According to ML-r²SCAN, Al at infinite dilution in copper (Cu) has a solution enthalpy referenced to the pure solute element of -0.76 eV.